Surrogate-model predictions

| Compound | Theory | Remark | Result |
|---|---|---|---|
| Ga2Se3(010) [Cc]/NaO(10-10) [P-62m] stack | surrogate r2SCAN+rVV10 | - | ideal work of separation (W_sep) 1.06 J/m^2 |
| TiS2(0001) [P-3m1]/BaZnOS(110) [Cmcm] stack | surrogate r2SCAN+rVV10 | - | ideal work of separation (W_sep) 0.6 J/m^2 |
| YGe(001) [Cmcm]/Pt3Ge(112) [I4/mcm] stack | surrogate r2SCAN+rVV10 | - | ideal work of separation (W_sep) 3.42 J/m^2 |
| Rb2PtS2(011) [Immm]/NaInSe2(10-11) [R-3m] stack | surrogate r2SCAN+rVV10 | - | ideal work of separation (W_sep) 0.49 J/m^2 |
| Zr2Si(101) [I4/mcm]/ZnGeN2(010) [Pna21] stack | surrogate r2SCAN+rVV10 | this method failed a lab check: work of separation | ideal work of separation (W_sep) 2.99 J/m^2 |
| TiNb3O6(10-11) [R-3]/TlInSe2(110) [I4/mcm] stack | surrogate r2SCAN+rVV10 | - | ideal work of separation (W_sep) 0.99 J/m^2 |
| NbSi2(10-10) [P6222]/Lu(10-10) [P63/mmc] stack | surrogate r2SCAN+rVV10 | - | ideal work of separation (W_sep) 3.7 J/m^2 |
| I4/mmm NbGa3(101) on Fd-3m C(110) | surrogate r2SCAN+rVV10 | this method failed a lab check: work of separation | ideal work of separation (W_sep) 4.05 J/m^2 |
| TaB2(10-11) [P6/mmm]/TaGe2(0001) [P6222] stack | surrogate r2SCAN+rVV10 | - | ideal work of separation (W_sep) 3.06 J/m^2 |
| R32 Ni3S2(10-11) on Fm-3m MgO(100) | surrogate r2SCAN+rVV10 | this method failed a lab check: work of separation | ideal work of separation (W_sep) 0.78 J/m^2 |
| P4/mbm YB4(110) on Fm-3m YSe(100) | surrogate r2SCAN+rVV10 | - | ideal work of separation (W_sep) 2.1 J/m^2 |
| CuS2(100) [Pa-3]/Ti(10-10) [P63/mmc] stack | surrogate r2SCAN+rVV10 | - | ideal work of separation (W_sep) 5.65 J/m^2 |
| Cd(0001) on SrO-ended SrTiO3(001) (cubic perovskite structure) | surrogate r2SCAN+rVV10 | this method failed a lab check: a work of adhesion's change between two substrates | separation work 0.59 J/m^2 |
| Nb6C5(11-1) [C2/m]/Y5Si3(10-10) [P63/mcm] stack | surrogate r2SCAN+rVV10 | - | ideal work of separation (W_sep) 3.49 J/m^2 |
| Pm-3m Pd3Sn(110) on I-42d ZnSiAs2(110) | surrogate r2SCAN+rVV10 | this method failed a lab check: work of separation | ideal work of separation (W_sep) 2.09 J/m^2 |
| Ti2C(110) [Fd-3m]/WC(10-10) [P-6m2] stack | surrogate r2SCAN+rVV10 | - | ideal work of separation (W_sep) 4.3 J/m^2 |
| Ir(111) [Fm-3m]/Ni3C(10-14) [R-3c] stack | surrogate r2SCAN+rVV10 | - | ideal work of separation (W_sep) 4.41 J/m^2 |
| NiSb(10-10) [P63/mmc]/Ta2C(10-10) [P-3m1] stack | surrogate r2SCAN+rVV10 | - | ideal work of separation (W_sep) 3.5 J/m^2 |
| Cu3Ge(100) [Pmmn]/BaSi2O5(100) [Pnma] stack | surrogate r2SCAN+rVV10 | this method failed a lab check: work of separation | ideal work of separation (W_sep) 0.31 J/m^2 |
| Ir(100) [Fm-3m]/Rb2Te(111) [Fm-3m] stack | surrogate r2SCAN+rVV10 | this method failed a lab check: work of separation | ideal work of separation (W_sep) 1.23 J/m^2 |
| VRh3(100) [Pm-3m]/CuGaSe2(110) [I-42d] stack | surrogate r2SCAN+rVV10 | this method failed a lab check: work of separation | ideal work of separation (W_sep) 2.54 J/m^2 |
| LuIr2(110) [Fd-3m]/FeNi3(110) [Pm-3m] stack | surrogate r2SCAN+rVV10 | - | ideal work of separation (W_sep) 4.08 J/m^2 |
| R-3m Ba2PCl(10-14) on I-42d AgGaTe2(110) | surrogate r2SCAN+rVV10 | - | ideal work of separation (W_sep) 0.78 J/m^2 |
| TiGe2(001) [Fddd]/SrPd2(111) [Fd-3m] stack | surrogate r2SCAN+rVV10 | - | ideal work of separation (W_sep) 2.11 J/m^2 |